Approximate values from a learned model for materials that may not exist (not first-principles results).

According to ML-r²SCAN+rVV10, CuSO₃ in P2₁3 (T/K = 300) has a lattice thermal conductivity without isotope scattering of 1.08 W/m·K.

At the ML-HSE06 level, Si on V's site in Cu6NbVTe8 in P-42m (remark: further charges may be stable) shows an acceptor ionization energy (0/-) of 0.20 eV.

At the ML-r2SCAN level, ordered Hf₀.₅Zr₀.₅O₂ in P2₁ shows an average linear thermal expansion coefficient at 300 K of 6.8 ppm/°C.

According to ML-r2SCAN, non-crystalline Ga₂O₃-In₂O₃-SiO₂-Al₂O₃ (molar ratio 71.3:9.3:14.8:4.6) (remark: a learned potential made the glass) has a low-frequency dielectric constant of 10.8.

According to ML-r2SCAN, Ba2GaMo3N2 in I41/amd has a bulk resistivity at room temperature of 63 μΩ·cm.

According to ML-r²SCAN+U, Cu₃Ge₂Nb₂O₁₂ in P-1 has an average linear thermal expansion coefficient at 300 K of 5.5 ppm/°C.

According to ML-r²SCAN+U, V₃Sc₂Mg₅S₄O₆ in C2/m (T/K = 300) has a lattice thermal conductivity without isotope scattering of 9.0 W/m·K.

According to ML-r²SCAN+rVV10 on a learned potential's paths, Pd migration by the interstitial mechanism in PdTe in Pnma (charge: 2, path: the easiest) has a migration energy of 0.36 eV.

According to ML-r²SCAN with HSE06 band edges, PdGe/β-Ga₂O₃(-201) (remark: this method failed a lab check) has an n-SBH of 0.70 eV.

According to ML-HSE06, the (100) surface of LiH2AsO3 in Pna21 (from the bulk band edges) has an ionisation energy of 7.55 eV.

According to ML-HSE06, the (100) surface of La2YSi6N11 in P4bm (from the bulk band edges) has an ionisation energy of 5.40 eV.

At the ML-r2SCAN level, Zn₈Au₃Ag₂(2 0 -1) surface in C2/m shows a r²SCAN ΔE_ads(H) of 0.15 eV.

At the ML-r2SCAN level, TaZrCN in R3m shows an ω_p of 6.88 eV.

According to ML-r²SCAN, quasi-harmonic to first order, MnZrSi in P-62m has a direction-averaged linear expansion coefficient α_L(300 K) computed with the r2SCAN functional of 9.0 ppm/°C.

According to ML-HSE06, BiGaRuO6 in P42nm has an estimated energy band gap of 0.86 eV.

At the ML-r²SCAN+rVV10 level, La5Bi4S in Immm shows a shear modulus of elasticity of 32.3 GPa.